Estimates for ideal, clean interfaces

{"formula": "B2 ThTe(110)/cubic CdF2(110) junction", "xc": "ML-estimated r2SCAN+rVV10", "remark": "this method failed a lab check: work of separation", "work of separation [J/m²]": 1.99}
{"formula": "P4/mmm Ba2Nb5O9(001) on Cmcm YSi(001)", "xc": "ML-estimated r2SCAN+rVV10", "work of separation [J/m²]": 1.48}
{"formula": "orthorhombic NiGe(001)/hexagonal MoC(10-10) junction", "xc": "ML-estimated r2SCAN+rVV10", "work of separation [J/m²]": 2.98}
{"formula": "CsCl-type YbPd(111)/orthorhombic PtGe2(110) junction", "xc": "ML-estimated r2SCAN+rVV10", "work of separation [J/m²]": 2.77}
{"formula": "P42/mnm CoGa3(111) on R-3m Sb2Te3(0001)", "xc": "ML-estimated r2SCAN+rVV10", "remark": "this method failed a lab check: work of separation", "work of separation [J/m²]": 0.72}
{"formula": "cubic LaTe(100)/cubic CoSi(100) junction", "xc": "ML-estimated r2SCAN+rVV10", "work of separation [J/m²]": 2.23}
{"formula": "stannite-type Cu2CdSnTe4(001)/defect chalcopyrite ZnIn2Te4(001) junction", "xc": "ML-estimated r2SCAN+rVV10", "work of separation [J/m²]": 0.94}
{"formula": "cubic BP(110)/cubic Rb2S(110) junction", "xc": "ML-estimated r2SCAN+rVV10", "work of separation [J/m²]": 0.68}
{"formula": "cubic Nb3Al2C(100)/trigonal SrMg2N2(10-11) junction", "xc": "ML-estimated r2SCAN+rVV10", "remark": "this method failed a lab check: work of separation", "work of separation [J/m²]": 1.88}
{"formula": "K(110)/TaN(10−11) (ε-TaN structure) stack", "xc": "ML-estimated r2SCAN+rVV10", "remark": "this method has passed no lab check, and failed one on pairs that react", "work of separation [J/m²]": 1.14}
{"formula": "TiAl(101)/RhSi(110) (FeSi structure) stack", "xc": "ML-estimated r2SCAN+rVV10", "remark": "this method has passed no lab check, and failed one on pairs that react", "work of separation [J/m²]": 3.26}
{"formula": "monoclinic Ta2Se3(10-1)/delafossite PtCoO2(01-12) junction", "xc": "ML-estimated r2SCAN+rVV10", "work of separation [J/m²]": 0.72}